tetragonal Sc₄Ti₂TaWOs₈ [P4/mmm]
functional: ML-r2SCAN
room-temperature resistivity: 6.0 μΩ cm

cubic SrCo₂Mg₂ [Im3̄m]
functional: ML-r2SCAN
room-temperature resistivity: 24.5 μΩ cm

monoclinic Y₃Fe₄Ge₄ [C2/m]
functional: ML-r2SCAN
room-temperature resistivity: 132 μΩ cm

orthorhombic Ti₄CdN₂ [Cmcm]
functional: ML-r2SCAN
room-temperature resistivity: 34.8 μΩ cm

Ta2Se2S [P21/m]
functional: ML-r2SCAN
room-temperature resistivity: 186 μΩ cm

Ru2AuAl3 [Cmmm]
functional: ML-PBEsol
room-temperature resistivity: 7.2 μΩ cm

La4Y3Mg [P6/mmm]
functional: ML-PBEsol
room-temperature resistivity: 136 μΩ cm

rhombohedral AuSn₄As₃ [R3m]
functional: ML-r2SCAN
room-temperature resistivity: 70 μΩ cm

cubic RuZn [Pm3̄m]
functional: ML-r2SCAN
room-temperature resistivity: 15.8 μΩ cm

orthorhombic Ba₁₃Sn₆Bi₂As₂Au [Cmmm]
functional: ML-r2SCAN
room-temperature resistivity: 177 μΩ cm

orthorhombic Ca₂MgCu₂ [Pmma]
functional: ML-r2SCAN
room-temperature resistivity: 13.2 μΩ cm

Mn4Ga [R-3m]
functional: ML-r2SCAN
room-temperature resistivity: 49 μΩ cm